Properties predicted by machine learning for materials that may not exist.

YTlNi2Cl10 in P2221; ML-r2SCAN+U; gap to the next-higher conduction band in the same spin channel 0.08 eV